| compound | space group | system | method | remark | transition level above valence band (+1/0) [eV] |
|---|---|---|---|---|---|
| GaN | R32 | Ga on N's site | ML-r2SCAN with HSE06 band edges | further charges may be stable | 2.04 |
| YZn₂AlSe₅ | R3m, #160 | hydrogen interstitial defect | ML-HSE06 | further charges may be stable | 1.05 |
| TiPtGe | F-43m | N on Ge's site | ML-r2SCAN with HSE06 band edges | further charges may be stable | 0.19 |
| Mg₃Ga₂N₄ | P4₂/n, #86 | aluminum substituting for magnesium | ML-HSE06 | further charges may be stable | 2.76 |
| silicon disulfide | P2₁/c, #14 | nitrogen substituting for silicon | ML-r2SCAN with HSE06 band edges | further charges may be stable | 1.34 |
| Al2Ga2As3P | P-1 | P on Al's site | ML-HSE06 | further charges may be stable | 1.18 |
| Mg₂SeTe | P3m1, #156 | selenium vacancy | ML-r2SCAN with HSE06 band edges | further charges may be stable | 1.39 |
| InCrS₂ | Cm, #8 | tin substituting for indium | ML-HSE06 | further charges may be stable | 0.89 |
| C₁₂H₉N₅PtS₂ | P1̄, #2 | hydrogen vacancy | ML-HSE06 | further charges may be stable | 0.87 |
| AsPN₂ | I4̄2d, #122 | molybdenum substituting for arsenic | ML-HSE06 | further charges may be stable | 1.06 |
| Zn₂SnSe₄ | I4̄, #82 | indium substituting for tin | ML-r2SCAN+rVV10 with HSE06 band edges | further charges may be stable | 0.05 |
| GeSi₇ | P4̄3m, #215 | gallium substituting for germanium | ML-r2SCAN with HSE06 band edges | further charges may be stable | 0.01 |
| CaGd₂O₄ | Cmcm, #63 | gadolinium vacancy | ML-r2SCAN with HSE06 band edges | further charges may be stable | 0.83 |
| Ba₂GdO₃Br | P4/nmm, #129 | lanthanum substituting for barium | ML-r2SCAN with HSE06 band edges | further charges may be stable | 4.47 |
| Sr₃Ti₂O₇ | I4/mmm, #139 | vanadium substituting for titanium | ML-r2SCAN with HSE06 band edges | further charges may be stable | 2.23 |
| BiScO2Se | P21/m | O on Se's site | ML-r2SCAN with HSE06 band edges | further charges may be stable | 0.10 |
| La3CuGeSe7 | P63 | Ca on La's site | ML-HSE06 | further charges may be stable | 0.09 |
| BSnO4 | Cm | Sb on Sn's site | ML-DD-RSH-CAM | further charges may be stable | 4.06 |
| zinc tin arsenide | I4̄2d, #122 | arsenic-on-tin antisite defect | ML-r2SCAN with HSE06 band edges | further charges may be stable | 0.65 |
| CaCuP | P6₃/mmc, #194 | magnesium substituting for copper | ML-HSE06 | further charges may be stable | 0.40 |
| ScSb₃Te₆ | R3̄m, #166 | zirconium substituting for scandium | ML-HSE06 | further charges may be stable | 0.90 |
| YGeN2 | Pmm2 | interstitial Ge | ML-HSE06 | further charges may be stable | 1.13 |
| gallium niobate | C2/m, #12 | nitrogen substituting for oxygen | ML-r2SCAN with HSE06 band edges | further charges may be stable | 1.25 |
| hafnium diselenide | P3̄m1, #164 | chromium substituting for hafnium | ML-r2SCAN+rVV10 with HSE06 band edges | further charges may be stable | 0.01 |
| Ti₃Sn₇O₂₀ | Cmmm, #65 | hydrogen interstitial defect | ML-r2SCAN with HSE06 band edges | further charges may be stable | 3.14 |
| tungsten disulfide | P6₃/mmc, #194 | chlorine substituting for sulfur | ML-HSE06 | further charges may be stable | 1.12 |
| CsBS3 | P21/c | P on S's site | ML-HSE06 | further charges may be stable | 0.96 |
| In₆Se₇ | P2₁/m, #11 | fluorine substituting for selenium | ML-r2SCAN+rVV10 with HSE06 band edges | further charges may be stable | 0.29 |
| HfNb₂O₇ | Pa3̄, #205 | fluorine substituting for oxygen | ML-r2SCAN with HSE06 band edges | further charges may be stable | 4.20 |
| BaBeS₂ | Pna2₁, #33 | sulfur self-interstitial | ML-r2SCAN with HSE06 band edges | further charges may be stable | 0.56 |
| barium yttrium oxide | Pnma, #62 | chlorine substituting for oxygen | ML-HSE06 | further charges may be stable | 4.83 |
| CdGaAlSiAs4 | P2221 | Ti on Al's site | ML-HSE06 | further charges may be stable | 0.41 |